compound & space group & theory & A^U \\
\hline
TiFCu2Sb2 & P4mm & ML-r2SCAN meta-GGA & 1.13 \\
SrIn2GeSi & P3m1 & ML-r2SCAN meta-GGA & 0.30 \\
PdAgNaSe2 & Cmc21 & ML-r2SCAN+rVV10 & 2.9 \\
Mn3IrSr3 & Fmmm & ML-r2SCAN meta-GGA & 0.60 \\
La2ScZrPt2 & P-31c & ML-r2SCAN meta-GGA & 0.86 \\
Ba3Pd3Pt & C2/m & ML-r2SCAN meta-GGA & 0.47 \\
Sn2Pt3Pd4 & C2/m & ML-r2SCAN meta-GGA & 1.33 \\
Sc5CSe5 & C2/m & ML-r2SCAN meta-GGA & 0.243 \\